Estimated by a model fitted to DFT

ML-estimated r2SCAN run on ZnS, F_i, q = +1, zinc-blende finished: long-range migration barrier = 1.24 eV
ML-HSE06 run on cubic Sc2O3, substitutional Ga on the Sc site paired with Mg occupying one Sc site at nearest-neighbour distance finished: association energy for Ga_Sc(0) + Mg_Sc(+1) → Ga_Sc–Mg_Sc(+1) = 0.44 eV
estimated HSE06 run on rutile TiO2 [P42/mnm], Ta on Ti's site next to interstitial Be finished: equilibrium binding energy at mid-gap = -0.05 eV
estimated HSE06 run on zinc-blende SiGe [F-43m], N_Ge-Sn_Si complex, an ordered alloy finished: binding energy (attraction positive) for N_Ge(+1) + Sn_Si(0) → N_Ge–Sn_Si(+1) = 0.57 eV
ML-predicted HSE06 run on periclase (MgO), calcium on the magnesium site next to indium on the magnesium site (remark: shallow levels aren't counted) finished: ε(0/-1) above the valence band maximum = 6.51 eV
ML-HSE06 run on θ-Al2O3, mobile interstitial Hf in charge state 0 finished: activation energy for migration = 1.35 eV
ML-HSE06 run on 4H-SiC [P63mc], complex of Si at a C site and a Cr_i interstitial finished: fixed-charge binding energy (q = 0) = 0.6 eV
ML-estimated HSE06 run on zinc-blende GaAs, 1NN complex of substitutional Nb on the Ga site with Ga substituting for As (remark: shallow levels aren't counted) finished: CBM-referenced depth of ε(+1/0) = 1.25 eV
ML-estimated HSE06 run on HfO2 [Pca21], B_Hf-W_Hf pair finished: complex binding energy for total charge -1 = 0.3 eV
ML-estimated HSE06 run on bixbyite Y2O3, Al on Y's site next to interstitial Li finished: equilibrium binding energy at the conduction band's bottom = 0.55 eV
estimated HSE06 run on α-quartz SiO2, Nb on Si's site next to a vacancy of O finished: neutral complex dissociation energy = 1.08 eV
ML-HSE06 run on silicon, substitutional Pd on the Si site and interstitial Co side by side finished: energy released by the reaction Pd_Si(-1) + Co_i(+1) → Pd_Si–Co_i(0) = 0.97 eV
estimated HSE06 run on hexagonal La2O3, nearest-neighbour pair of Sr substituting for La and the F_O substitutional defect finished: binding energy (positive if they attract) (F_O(+1) + Sr_La(0) → F_O–Sr_La(+1)) = 0.23 eV
ML-HSE06 run on wurtzite AlN, Hf_Al-Ni_i complex (remark: shallow levels aren't counted) finished: energy of the 0/-1 transition below the conduction band bottom = 0.42 eV
surrogate HSE06 run on rhombohedral LaAlO3, complex of phosphorus replacing an aluminum atom and an aluminum vacancy finished: defect-pair binding energy for P_Al(+2) + v_Al(0) → P_Al–v_Al(+2) = 0.43 eV
ML-predicted HSE06 run on CuAu-I ordered InGaAs2, Sn_In-O_i pair, an ordered alloy finished: reaction energy gain for Sn_In(+1) + O_i(0) → Sn_In–O_i(+1) = 0.07 eV